Crystal & Symmetry & Functional & Result \\
\hline
CaLa2S4 & #166 & ML-DFT (r2SCAN) & clamped-ion permittivity ε∞ computed with the r2SCAN functional 5.64 \\
Sr2GeTe4 & #40 & ML-r2SCAN and r2SCAN+rVV10 & electronic contribution to the dielectric constant 7.13 \\
CdGa2S4 & #82 & ML-hybrid DFT (HSE06) & electronic contribution to the dielectric constant 5.13 \\
CsH2 & #15 & ML-DFT (r2SCAN) & electronic contribution to the dielectric constant 2.67 \\
La4Ti9Ga5Cu6O38 & #15 & ML-DFT (r2SCAN) & electronic contribution to the dielectric constant 6.49 \\
Mg4Zn2CdSe3S4 & #9 & ML-DFT (r2SCAN) & electronic contribution to the dielectric constant 4.68 \\
YHfIrO6 & #163 & ML-hybrid DFT (HSE06) & electronic contribution to the dielectric constant 5.97 \\
SrBiNbO5 & #15 & ML-hybrid DFT (HSE06) & electronic contribution to the dielectric constant 4.24 \\
Na4SiO4 & #2 & ML-hybrid DFT (HSE06) & electronic contribution to the dielectric constant 2.34 \\
Ra7MgZr8O24 & #107 & ML-hybrid DFT (HSE06) & electronic contribution to the dielectric constant 4.26 \\
Mn3PtO4(OH)8 & #2 & ML-DFT (r2SCAN) & clamped-ion permittivity ε∞ computed with the r2SCAN functional 5.64 \\
MgCdSb4 & #22 & ML-r2SCAN and r2SCAN+rVV10 & electronic contribution to the dielectric constant 14.2 \\
BaSrPdO3 & #12 & ML-hybrid DFT (HSE06) & electronic contribution to the dielectric constant 4.69 \\
GeAl2Sb2(AsO4)6 & #148 & ML-r2SCAN+U and HSE06 & electronic contribution to the dielectric constant 3.06 \\
Cs3CdBr5 & #140 & ML-r2SCAN+U+rVV10 and HSE06 & electronic contribution to the dielectric constant 2.87 \\
Na2AlBr5 & #198 & ML-DFT (r2SCAN) & clamped-ion permittivity ε∞ computed with the r2SCAN functional 2.80 \\
BeZn3Si2Ge2N8 & #7 & ML-DFT (r2SCAN) & electronic contribution to the dielectric constant 4.89 \\
CsAg2ScS3 & #14 & ML-DFT (r2SCAN) & clamped-ion permittivity ε∞ computed with the r2SCAN functional 6.04 \\
VOF3 & Cmcm & ML-hybrid DFT (HSE06) & electronic contribution to the dielectric constant 2.71 \\
Be15CoO16 & #8 & ML-hybrid DFT (HSE06) & electronic contribution to the dielectric constant 3.03 \\
Ra6Sn5PbO18 & #12 & ML-DFT (r2SCAN) & electronic contribution to the dielectric constant 4.61 \\
MgSeO4·H2O & #15 & ML-hybrid DFT (HSE06) & electronic contribution to the dielectric constant 2.54 \\
Sr2BeZrS5 & Cmc21 & ML-r2SCAN and PBEsol+U & electronic contribution to the dielectric constant 6.42 \\
Be3GeAs2Te2 & P-4m2 & ML-DFT (r2SCAN) & clamped-ion permittivity ε∞ computed with the r2SCAN functional 9.1 \\